Estimates, from a fitted model

Columns: ML-estimated compression modulus [gigapascals]; ML-estimated thermal expansion coefficient [10⁻⁶/K]; ML-estimated volume per atom [Å³ per atom]; ML-estimated heat of formation [eV/atom]; ML-estimated thermal conductivity [W/(m K)]
Zn0.6512Sr0.0888Fe0.18Mg0.08Al1.99O4 is 209 6.6 9.63 -3.09 6.2
RbCl3 is 10.1 48 29.8 -1.16 0.69
AlSi2 is 85 11 17.44 0.03 55
Mo2Se7Cl24I6 is 10.2 34 30.0 -0.50 0.72
Cu3Mo3N is 244 10 12.50 -0.08 8
Lu4Zr5Co4B3C5 is 164 7.2 13.96 -0.71 13
CeCu2Sb2 is 75 15 22.0 -0.61 9
Ni0.95Sb0.05 (Fm-3m, no. 225) is 184 13 11.27 -0.02 55
W2InC is 218 7.3 14.37 0.02 27
Si2Hg2SeO8 is 67 11 13.67 -1.75 1.7
Bi2Se2O9 is 67 12 14.11 -1.02 1.5
Al2V3Sb is 131 10 15.48 -0.27 6.5
Co0.66Ba0.34 is 52 15 20.8 0.15 8
K7Zn5Br17 is 14.2 33 32.0 -1.61 0.60
MgClF is 49.7 17 16.23 -3.04 5.9
Cd5B3BrO9 (Cm) is 104 11 12.82 -1.89 2.0
CaCeO3 is 120 10 14.64 -3.56 4.5
Tm4NbRu5O18 is 188 7.1 11.61 -2.41 2.5
TiP2Se1.4O5.6 is 38.6 8 15.59 -2.26 2.7
Y6VSb2 is 61 11 27.4 -0.67 1.8
K2Lu3RuBr5O5 is 32.6 18 22.2 -2.49 1.7
Cd2CoSb is 81 16 20.0 -0.07 11
Gd5Re2O12 is 157 8.0 13.39 -3.13 2.7
AgGa3Si2 is 78 15 18.35 -0.06 21
NaCrSi2O1.8H4.2 is 27.2 18 12.68 -0.78 2.4
Be0.85Fe0.15O is 196 7.3 7.78 -2.79 12
CaLa4Cu6WO16 is 133 11 12.45 -2.34 1.5
P2Mo2O9 is 64 8 12.06 -2.24 8
AlFe1.74Mn0.26B2 is 167 13 9.41 -0.37 15
Dy2Pd7Ge4 is 130 14 16.90 -0.80 9
Zn0.95Mn0.05Se is 64 7.5 22.8 -0.85 7.4
CaCo2HfSe6 is 50 14 21.2 -1.03 1.4